# A fitted model's guesses for possibly hypothetical materials

lithium niobate-structured LiTaO₃ (112̄0) covered by Al (111); ML-r²SCAN+rVV10 with HSE06 band edges; n-type barrier height: 0.8 eV
Li₃N₃W (space group C2/m), (111̄) surface plane; ML-r2SCAN; ionisation energy: 4.4 eV